Values estimated by a neural network for possibly hypothetical materials (not first-principles results)

GaPt₃ [P4mm] by ML-r2SCAN -> interband ε2 (2 eV) 27.8